According to ML-r2SCAN meta-GGA, MnCu5PtLi3 (F-43m, No. 216) has a predicted band gap of 0.00 eV.

According to ML-r2SCAN meta-GGA, MgFe2Sn (R3m, No. 160) has a predicted band gap of 0.00 eV.